The ML-estimated volume per atom associated with CuIn2Ni is 15.83 Å³.

MnH10O6Te6 shows an ML-estimated volume per atom V₀ of around 14.19 Å³.

ML-estimated E_g of In1.9Cu0.13S2.87 is 2.13 electron volts at RT.

Typical value at room temperature, ML-estimated electron work function of Ni3S1.8Te0.2: 5.4 electron-volts